# Surrogate-model predictions for real and hypothetical materials (not first-principles results)

formula, symmetry, method, elastic constant (C11) [GPa]
HgCsAs, P6₃/mmc, ML-r²SCAN+rVV10, 75